cubic Be<sub>2</sub>C (Fm-3m, #225), Mg incorporated on the C sublattice (MgC), under the most favorable growth conditions for the defect
functional: ML-r2SCAN with HSE06 band edges
remark: further charges may be stable
formation energy with Fermi level in mid gap: 7.0 eV

Pb4TiO6 (Cc), Sb on Ti's site
functional: an ML model of the study of a defect (r2SCAN, against HSE06's band edges)
remark: further charges may be stable
defect's formation energy in mid-gap, under the growth that favours it: 0.4 eV